# ML estimates for real and hypothetical materials (not calculations)

## Bi3GaN4 [I-42m]
ML-r2SCAN+rVV10 results
plasma frequency: 1.5 eV

## ML GeS/Pt3Sn(111)
ML-r2SCAN+rVV10 results
unrelaxed work of separation: 1.7 J/m²

## amorphous As27Sb4S61Se8
an ML model of a learned potential results
density: 3.1 g/cm³

## Fe1 Hg2 Nb3 [P4132]
ML-DFT-r2SCAN results
bulk modulus: 154 GPa

## WO on amorphous HfSiO4
ML-DFT-r2SCAN results
remark: a learned potential made the glass
unrelaxed work of separation: 1.2 J/m²

## bilayer PdAsS
ML-r2SCAN+rVV10 results
remark: this method failed a lab check
work of separation: 0.46 J/m²

## GaN(0001)–PdGa interface
ML-r2SCAN with HSE06 band edges results
remark: this method failed a lab check
electron barrier: 1.2 eV

## Co4 Er1 Ga2 Zr2 [Cmcm], (130) facet
ML-DFT-r2SCAN results
work function: 3.8 eV

## Cu1 Hf1 Li4 Se11 Tb3 Ti1 [P-1]
ML-DFT-r2SCAN results
hole mass: 0.8 m_e

## Sn2 Sr1 Ti1 [Cmcm]
ML-PBEsol with spin–orbit coupling results
phonon-limited resistivity at 300 K: 91 μΩ cm

## B10 O24 P5 Tl1 [P-1]
ML-HSE06+D3 results
estimated band gap: 6.1 eV

## BaIn2Se4 [Fddd], Y on Ba's site
ML-DFT-HSE06 results
remark: further charges may be stable
transition level above valence band (+1/0): 2.5 eV